Rough figures, taken from calculations and perturbed at random

crystal & symmetry & case & theory & binding energy for As_Si(+1) + Si_i(0) → As_Si–Si_i(+1) [eV] \\
\hline
diamond cubic Si & Fd-3m & As on the Si sublattice and interstitial Si side by side & approximate HSE06 & -0.26 \\